The ML-estimated index of refraction of K₃Pr₃ScIO₇ is roughly 1.92.

The ML-estimated index of refraction of MgNd₂Se₄ is roughly 2.66.

The ML-estimated index of refraction of Se₃SbC₂NF₈ is roughly 1.86.

The ML-estimated index of refraction of Sn₀.₀₈Ge₂.₉₂N₄ is roughly 2.19.